Estimates from a network trained on simulations:

With an ML model of a learned potential, we obtain for amorphous (Ta2O5)0.6(SrO)0.4 a density of 6.09 g/cm3.